These calculated values have been blurred a little, so none is exact

crystal & symmetry & case & functional & complex binding energy for total charge +1 [eV] \\
\hline
monoclinic HfO2 & P21/c & nearest-neighbour pair of the O interstitial and the O interstitial & approximate HSE06 & 0.29 \\